Q: What does ML-r2SCAN+rVV10 give for the (001) surface of Ba<sub>2</sub>GeTe<sub>4</sub> in P2<sub>1</sub>/m, #11 (from the bulk band edges)?
A: The electron affinity is 3.04 eV.

Task: estimate the ML-HSE06 result for the (10-1) surface of Ta<sub>2</sub>Se<sub>9</sub> in C2/m, #12 (from the bulk band edges).
Answer: electron affinity 3.96 eV